# Machine-learning estimates for real and hypothetical materials

Calculations on CdSe2 (Pnnm) with ML-HSE06 yield a predicted band gap of 1.08 eV.
Calculations on the TiO₂(100) (P4₂/mnm)/tetragonal CdZnTe₂(100) [zincblende (110)] interface with ML-r2SCAN+rVV10 with HSE06 band edges yield a valence offset (film less substrate) of -2.75 eV.
With ML-r2SCAN with HSE06 band edges, we obtain for an Au₅Sn/ZnO(000-1) Schottky contact (remark: this method failed a lab check) an electron barrier of 0.29 eV.
Calculations on two-layer CuC₂NH₂Br with ML-r2SCAN+rVV10 (remark: this method failed a lab check) yield a work of separation of 0.269 J/m².
Calculations on an Au(111)/Ti₂N(110) stack with ML-r2SCAN+rVV10 (remark: this method failed a lab check) yield a work of separation of 3.36 J/m².
With ML-r²SCAN, we obtain for Li1 Mg1 Pd2 (Fm-3m) a predicted band gap of 0.00 eV.
Calculations on Ge4 Se13 Sr5 (P2₁/m) with ML-HSEsol (remark: without LO-TO splitting) yield a top optical phonon of 324 cm⁻¹.
With ML-r2SCAN with HSE06 band edges, we obtain for Ge_Ra in As2 O6 Ra1 (C2) (Δμ at the growth limit of lowest defect ΔHf) (remark: further charges may be stable) a formation energy with Fermi level in mid gap of 2.40 eV.